Surrogate-model predictions (not calculations).

CrSbPNO8 (P2_1/m, no. 11) / ML-r2SCAN / static εr: 8.3